| compound | symmetry | system | functional | remark | result |
|---|---|---|---|---|---|
| zirconium | No. 194 | isolated Ge impurity | ML-r²SCAN | - | dissolution energy from the elemental solute -1.07 eV |
| Mn₆Al₁₀InFe₁₀ (011) | No. 6 | - | ML-RPBE | - | RPBE adsorption energy of CH₃ 0.44 eV |
| amorphous Si₃₆H₃₆Co₂₈ (ρ = 2.561 g/cm³) | - | - | ML-r²SCAN | a learned potential made the glass | static dielectric constant 15.9 |
| (NH₄)₂Cd₃(SO₄)₃(OH)₂·2H₂O | No. 36 | - | ML-r2SCAN+rVV10 | - | electron effective mass m* 0.53 m0 |